Surrogate-model predictions

Within ML-predicted r2SCAN+rVV10, F-43m NiMnSb(110) on Immm RbO(011) (remark: this method failed a lab check: work of separation) is found to have a work of separation of 0.4 J/m^2.
CuZn(110) on WSi2(110) (molybdenum disilicide structure) was studied in ML-predicted r2SCAN+rVV10 (remark: this method has passed no lab check, and failed one on pairs that react), where its work of separation equals 2.93 J/m^2.
P42/mnm IrO2(100) on R-3m PtCoO2(01-12) was studied in ML-predicted r2SCAN+rVV10, where its work of separation equals 1.99 J/m^2.
a film of I4/mmm Hf3Te2(001) on P42/n Nb3Si(100) was studied in ML-predicted r2SCAN+rVV10, where its work of separation equals 1.45 J/m^2.